A fitted model's guesses for known or invented materials.

Calculations on the (-211) surface of Sr4PtHf3O12 (space group P-1) (from the bulk band edges) with ML-hybrid DFT (HSE06) yield an electron affinity of 2.73 eV.
Calculations on PtSnO (100) (space group Pca21) (from the bulk band edges) with ML-hybrid DFT (HSE06) yield an electron affinity of 4.35 eV.